Estimated by a model fitted to DFT

Crystal; Functional; Remark; Interfacial work of separation [J m⁻²]
PdSb2(111) on LuRh2(111); estimated r²SCAN+rVV10; -; 3.25
Cu2SnTe3(101) on Pt2Si3(0001); estimated r²SCAN+rVV10; -; 1.5
Pt(100) on In4Te3(010); estimated r²SCAN+rVV10; this method failed a lab check: work of separation; 2.01
Cmcm AgCuS(010) on I-42d CuGaTe2(110); estimated r²SCAN+rVV10; -; 0.42
CrB4(001) on TaN(10-10) [P-6m2]; estimated r²SCAN+rVV10; -; 2.82
NbGa3(112) on LuS(100); estimated r²SCAN+rVV10; -; 2.05
TaIrTe4(001) on LaRh(010); estimated r²SCAN+rVV10; -; 1.24
Pd(001) deposited on α-cristobalite-type SiO2(111); estimated r²SCAN+rVV10; this method failed a lab check: a work of adhesion's change between two substrates; 0.85
HfIr3(111) on NdPt2(111); estimated r²SCAN+rVV10; -; 4.14
TaRu(101) on CdCN2(01-12); estimated r²SCAN+rVV10; this method failed a lab check: work of separation; 2.21
cubic GeTe(110) on Cs2SnCl6(110); estimated r²SCAN+rVV10; -; 0.18
MgAg(110) on W5Si3(100); estimated r²SCAN+rVV10; -; 2.09
YSb(100) on NiSi(111); estimated r²SCAN+rVV10; -; 1.99
Ag2ZnSiO4(010) on MgSiN2(010); estimated r²SCAN+rVV10; -; 1.66
NbAs(101) on CaSO4(100); estimated r²SCAN+rVV10; this method failed a lab check: work of separation; 0.81
Sc2C(10-10) on NdTe(100); estimated r²SCAN+rVV10; -; 1.26
I4/mmm Pt2Si(101) on P2/c ScTaO4(010); estimated r²SCAN+rVV10; this method failed a lab check: work of separation; 0.69
Tc(0001) on SrMg2Bi2(10-11); estimated r²SCAN+rVV10; this method failed a lab check: work of separation; 1.59
Mo5Si3(101) on AlInN2(010) [wurtzite (10-10)]; estimated r²SCAN+rVV10; this method failed a lab check: work of separation; 2.97
Cu3Ge(001) on Re(0001); estimated r²SCAN+rVV10; -; 3.44
HfO2(010) [Pbca] on GaP(110); estimated r²SCAN+rVV10; -; 1.39
Sr2TiO4(110) on AgTcO4(101); estimated r²SCAN+rVV10; -; 1.13
NaO(10-10) on OsAl2(101); estimated r²SCAN+rVV10; -; 2.25
Fe(111) on Nb3B2(111); estimated r²SCAN+rVV10; -; 4.68
Ce(001) deposited on B-terminated Mo2B(001); estimated r²SCAN+rVV10; this method has passed no lab check, and failed one on pairs that react; 3.64
LaS(100) on Th(111); estimated r²SCAN+rVV10; -; 1.4
YCu5(0001) on TiAl3(101); estimated r²SCAN+rVV10; -; 3.27
Pnma Cr3C(001) on Fm-3m NbC(100); estimated r²SCAN+rVV10; -; 4.08
hexagonal ZnS(10-10) on Bi2O2S(110); estimated r²SCAN+rVV10; -; 0.65
SiC(110) [F-43m] on Ba2MgWO6(110); estimated r²SCAN+rVV10; -; 1.62
P63/mmc InGaO3(0001) on R-3m NaYS2(10-14); estimated r²SCAN+rVV10; -; 0.68
TaP(001) on RaF2(111); estimated r²SCAN+rVV10; this method failed a lab check: work of separation; 1.14